| crystal | symmetry | case | method | WF [eV] |
|---|---|---|---|---|
| Ta | Im-3m | (211) surface | ML-r²SCAN | 3.97 |